ML-r2SCAN predicts that MgYZn10 in Pmmm has a Drude plasma frequency of 5.28 eV.
ML-r2SCAN predicts that La2RuRh4Pd4 in Fmmm has a Drude plasma frequency of 3.74 eV.
ML-r2SCAN predicts that Cu6SrZn6 in Immm has a Drude plasma frequency of 5.52 eV.
ML-r2SCAN predicts that Ag4Ca5Rh in P4/mmm has a Drude plasma frequency of 5.08 eV.
ML-r2SCAN predicts that Hf6Pd3RhSe3 in P4/mmm has a Drude plasma frequency of 3.44 eV.
ML-r2SCAN gives CoNi5Pd6 in P6_3/mmc a Drude plasma frequency of 5.56 eV.
ML-r2SCAN predicts that Ga10Si13TcSn2W8 in C2/m has a Drude plasma frequency of 2.17 eV.
ML-r2SCAN+rVV10 gives NiSn2Te3 in Cm a Drude plasma frequency of 2.45 eV.
ML-r2SCAN, from the Fermi surface gives TaC in Fm-3m a mean intraband plasma frequency of 8.64 eV.
ML-r2SCAN gives CdMoZr2 in Fm-3m a Drude plasma frequency of 4.54 eV.
ML-r2SCAN predicts that Al2Pt4SiSn in Amm2 has a Drude plasma frequency of 4.90 eV.
ML-r2SCAN predicts that Cu2Ni5Pd9Pt in P42/mnm has a Drude plasma frequency of 5.00 eV.
ML-r2SCAN gives AlPt2Y2 in C2/m a Drude plasma frequency of 3.24 eV.
ML-r2SCAN predicts that B3TiW in Cmcm has a Drude plasma frequency of 4.90 eV.
ML-r2SCAN gives AgIn5Sc3 in P-62m a Drude plasma frequency of 3.09 eV.
ML-r2SCAN gives HfNSc2 in C2/m a Drude plasma frequency of 2.34 eV.